Machine-learning estimates, not calculations

formula	symmetry	case	method	result
wurtzite GaN	P63mc	Ca on Ga's site next to Te on N's site	ML-predicted HSE06	binding energy (positive if they attract) (Ca_Ga(+1) + Te_N(+2) + h⁺ → Ca_Ga–Te_N(+4)) 1.74 eV
fluorite calcium fluoride	-	Zr-La pair (Zr<sub>Ca</sub>–La<sub>Ca</sub>)	surrogate HSE06	binding energy (positive if they attract) (Fermi level at mid-gap) -0.56 eV
c-indium oxide	-	vacancy-La pair (Vac<sub>O</sub>–La<sub>In</sub>)	ML-predicted HSE06	binding energy (positive if they attract) (between neutral defects) 0.01 eV
h-BN	P63/mmc	Al on B's site next to Sn on B's site	ML-predicted HSE06	binding energy (positive if they attract) (Al_B(0) + Sn_B(-1) → Al_B–Sn_B(-1)) 0.57 eV
monoclinic HfO2	P21/c	Na on Hf's site next to Y on Hf's site	ML-predicted HSE06	binding energy (positive if they attract) (Na_Hf(-1) + Y_Hf(-1) → Na_Hf–Y_Hf(-2)) 0.18 eV
HZO	Pc, no. 7	Sr-P pair (Sr<sub>Hf</sub>–P<sub>Hf</sub>), atomically ordered alloy	estimated HSE06	binding energy (positive if they attract) (P_Hf(+1) + Sr_Hf(-2) → P_Hf–Sr_Hf(-1)) 1.02 eV
anatase TiO2	I41/amd	Si on O's site next to a vacancy of Ti	ML-HSE06	binding energy (positive if they attract) (between neutral defects) 8.49 eV
wurtzite zinc oxide	P6<sub>3</sub>mc, no. 186	N-Li pair (N<sub>i</sub>–Li<sub>Zn</sub>)	ML-predicted HSE06	binding energy (positive if they attract) (Li_Zn(-1) + N_i(0) → Li_Zn–N_i(-1)) 0.54 eV